Properties predicted by machine learning for known or invented materials (not simulated directly).

compound; space group; case; method; remark; result
TaNi2Ga/AlGaSb2(001) Schottky junction; -; -; ML-r2SCAN; -; interfacial energy 0.80 J m⁻²
Bi2 Li3 Pr1; P-3m1, #164; -; ML-r²SCAN+D4; -; E_f -0.87 eV atom⁻¹
LiAuF4; C2/c; C on F's site; ML-HSE06; further charges may be stable; E(0/-) - E_VBM 3.53 eV
monoclinic PaCl5(11-1)/orthorhombic Ag2SO4(001) junction; -; -; ML-r²SCAN+rVV10 with HSE06 band edges; -; VBM of PaCl5 relative to Ag2SO4 -1.28 eV
Ge3 Si1; P-4m2, #115; Ge diffusion via vacancies, path: the easiest; ML-r²SCAN on a learned potential's paths; -; barrier height for migration 0.45 eV
a-B-Fe-H-Ta (30 at.% Fe, 8 at.% H and 6 at.% Ta, balance B, 3.013 g/cm3); -; -; ML-r2SCAN; a learned potential made the glass; static dielectric constant ε_0 15.6
H8 K8 Pd3; C2/m, #12; -; ML-r2SCAN; -; electron band mass 0.79 m₀
AlSb; P63mc; Sb on Al's site; ML-r²SCAN+rVV10 with HSE06 band edges; further charges may be stable; E(+/0) - E_VBM 0.73 eV
Nb3 O8 Rb1; P-3m1, #164; -; ML-HSE06; -; E_f -2.66 eV atom⁻¹
Ti6PTe2; P-62m; -; ML-r2SCAN; -; plasma energy ħω_p 2.09 eV
VB/Cd2SeTe(110) Schottky junction; -; -; ML-r²SCAN with HSE06 band edges; this method failed a lab check; φ_Bn -0.33 eV
Ag1 Cu1 Rh2 Sr2 Y2; Cmcm, #63; -; ML-r2SCAN; -; bulk modulus K 55 GPa